We take the ML-estimated lattice thermal conductivity of Cu0.01Bi2Te2.98Se0.02 to be 0.96 W/(m K).
props['Ag0.009Cu0.001Bi2Se3']['ML-estimated phonon thermal conductivity'] = '1.54 W/m·K'